Within ML-r²SCAN+U, V2MgCr4O10(SeO3)4 (P1) is found to have an electron effective mass of 8.5 m_e. amorphous strontium aluminum lanthanum silicon oxide (Sr0.36Al0.34La0.16Si0.14O1.39) was studied in ML-r2SCAN meta-GGA (remark: a learned potential made the glass), where its formation energy equals -3.26 eV/atom.